Properties predicted by machine learning

compound & symmetry & case & functional & result \\
\hline
hexagonal MnZr$_2$SnO$_6$ & P$\bar{6}$m2, no. 187 & at 300 kelvin & ML-r²SCAN+U & frequency below which heat is carried (90%) 250 cm-1 \\
trigonal Y$_2$Mg$_2$Te$_5$As$_8$S$_{10}$ & P$\bar{3}$m1, no. 164 & - & ML-rev-vdW-DF2 & net magnetic moment 0.00 μB/atom \\
CdVO3 & Cmcm & - & ML-r²SCAN+U & Curie Weiss temperature 11 K \\
VNi2Mg & I4/mmm & - & ML-DFT-r2SCAN & largest atomic moment 0.9 μB \\
CdAuBi & F-43m & - & ML-DFT-r2SCAN & hydrostatic bulk modulus 71 GPa \\
NiZnGa4 & P4/mcc & - & ML-DFT-r2SCAN & rms Fermi velocity 10 ×10⁵ m/s \\
trigonal KCrSiO$_4$ & P31c, no. 159 & - & ML-DFT-HSE06 & predicted least direct gap 5.0 eV \\
BaCa2Se3 & P-3m1 & - & ML-r²SCAN + SOC & conduction spin splitting 0 meV \\
rhombohedral NaAsS$_2$ & R$\bar{3}$, no. 148 & - & ML-DFT-r2SCAN & vibrational free energy (50 K) 34 meV/atom \\
hexagonal ZrPtAl & P$\bar{6}$2m, no. 189 & - & ML-DFT-r2SCAN & least unscreened plasma energy over polarisations 1.7 eV \\
tetragonal Cu$_2$MgHfS$_4$ & I$\bar{4}$2m, no. 121 & - & ML-DFT-r2SCAN & highest polar longitudinal frequency 409 cm-1 \\
tetragonal V$_2$IrRh & I4/mmm, no. 139 & - & ML-DFT-r2SCAN & absorption of a small sphere in water (700 to 1350 nm) 3.5 μm²/μm³ \\
triclinic CsHf$_3$O$_5$Cl$_4$H & P$\bar{1}$, no. 2 & - & ML-r²SCAN shifted to the HSE06 gap & direct absorption at 589 nm 0 per μm \\
orthorhombic TiGa$_3$Si$_2$ & Pmmn, no. 59 & - & ML-DFT-r2SCAN & states at Fermi level 0.32 per eV per atom \\
CaNpO3 & Imma & - & ML-r²SCAN shifted to the HSE06 gap & refractive index at long wavelengths 2.0 \\
triclinic Fr$_3$Rb$_9$Cl$_8$O$_2$ & P1, no. 1 & - & ML-DFT-HSE06 & reflectance below the gap 0.050 \\